Estimates, from a fitted model

Columns: ML-estimated heat of formation [eV/at.]; ML-estimated volume per atom [Å^3]
YZr5Fe5Pb4: -0.32 19.2
CaCd: -0.35 28
Mg2Pd intermetallic: -0.51 18.5
Au3Cl12KNa2: -1.0 26
P3121 AlAsS4: -0.58 24
GeOs: -0.11 14.6
Rb2NaYCl6: -2.5 30
lead tungsten selenide PbWSe4: -0.36 26
samarium erbium cobalt oxide Sm0.8Er0.2CoO2.982: -2.6 10.7
lithium tungsten nitride Li3WN3: -0.76 11.5
Zn2Ge3N2O5: -1.4 13.2
GdAs2CoClO7: -2.0 14.3
palladium fluoride Pd3F8: -1.3 13.1
Co0.96Ni0.04Te1.77: -0.25 21
O6ScY3: -4.0 14.1
TiAgON: -1.5 12.3